1. MnCGa2 (Cmcm): ML-r2SCAN lowest bare plasma energy over all polarisations 1.71 eV
2. LiHSO4 (P2_1/c): ML-r²SCAN with spin–orbit coupling conduction-band spin-splitting coefficient α 0.0000 eV Å
3. Sr2Ca2AmB3O10 (Cmce): ML-r²SCAN shifted to the HSE06 gap reciprocal dispersive power 56.8
4. Sr2BiMnS2O9 (Cc): ML-r2SCAN maximum local magnetic moment 4.1 μ_B
5. Ca2TaPt4Ga3 intermetallic (P-4m2): ML-r2SCAN C_abs/V of a small sphere in water (400–700 nm) 19.1 μm²/μm³
6. Pt14CoSi (Cmmm): ML-r2SCAN N(E_F) 0.94 per eV per atom
7. Fr3NdCu21SiOs (Pmma): ML-r2SCAN optical reflectivity R at 550 nm 56.9 %
8. SmPdAg intermetallic (P-62m): ML-r2SCAN modulus of hydrostatic compression 94 GPa